Estimated by a model fitted to DFT

crystal; symmetry; case; method; result
C; Fd-3m; Te at a site normally held by C and an interstitial Cr atom side by side; ML-estimated HSE06; complex binding energy with E_F at mid-gap 1.14 eV
wurtzite AlN; -; Mo on Al's site next to Zr on Al's site; surrogate HSE06; binding energy (positive if they attract) (Mo_Al(-1) + Zr_Al(-1) → Mo_Al–Zr_Al(-2)) 1.19 eV